Output of a DFT surrogate for real and hypothetical materials (not simulated directly).

According to ML-r²SCAN+rVV10 shifted to the HSE06 gap, AgCu₂FrSe₂ (space group C2/m, #12) has a refractive index at long wavelengths of 2.24. According to ML-r²SCAN shifted to the HSE06 gap, KNaO₅SmTa (space group P4/nmm, #129) has a refractive index at long wavelengths of 1.81.